# ML estimates for real and hypothetical materials (not first-principles results)

Crystal; Symmetry; Functional; Remark; Result
K0.5Ag0.5NbO3/LaSc0.75Lu0.25O3 on La0.5Y0.5ScO3(001); -; an ML model of a dielectric-dependent hybrid+SOC; this method failed a lab check; band offset CBM(LaSc0.75Lu0.25O3) − CBM(K0.5Ag0.5NbO3) 3.36 eV
ordered Ba0.5Sr0.5TaSi2PO2; P-4; ML-DFT-r2SCAN; -; estimated band gap 0.00 eV